Estimates, from a fitted model

Students should remember that Pd2Mn has an ML-estimated electrical resistivity of 15.8 μΩ cm.